## Sc$_3$IrZn (space group Cmm2, orthorhombic)
ML-r²SCAN results
formation energy: -0.6 eV/atom

## Mg$_5$Au$_9$ (space group P4/mmm, tetragonal), (100) slab
ML-r²SCAN results
surface energy: 1.0 J/m2

## C9H10BrCr3O (space group P1)
ML-r2SCAN+rVV10 results
electron effective mass: 9 m_e

## Fm-3m NaBr(110) on Cmce KO(111)
ML-r2SCAN+rVV10 with HSE06 band edges results
valence offset (film less substrate): -3.0 eV

## NiCr$_6$P$_4$ (space group P$\bar{6}$m2, hexagonal)
ML-r²SCAN results
shear modulus: 83 GPa

## β-Al0.25Ga1.75O3/β-Ga2O3 on β-Al1.5Ga0.5O3(010)
an ML model of a dielectric-dependent hybrid+SOC results
remark: this method failed a lab check
electron barrier from the first layer into the second: -0.3 eV

## AcCdIn$_2$ (space group Pnma, orthorhombic), (011) slab
ML-r²SCAN results
adsorption energy of F by r2SCAN: -2.4 eV

## K$_3$Mn$_3$Cr$_3$FeF$_{21}$ (space group P$\bar{1}$, triclinic)
ML-r2SCAN+U results
remark: without LO-TO splitting
highest zone-center phonon: 601 cm-1

## a-Ge$_{10}$Sb$_{32}$Sn$_{12}$Te$_{46}$
an ML model of a learned potential results
density: 5.9 g/cm³

## Lu$_2$Rh$_2$In (space group Cmmm, orthorhombic)
ML-r²SCAN results
shear modulus: 40 GPa

## Be$_3$Co$_5$Ni$_5$Os (space group Pmmn, orthorhombic)
ML-r²SCAN results
predicted band gap: 0.0 eV

## Bi (space group R$\bar{3}$m, rhombohedral), dilute-limit Zn incorporation
ML-r2SCAN+rVV10 results
heat of solution from its element: 0.9 eV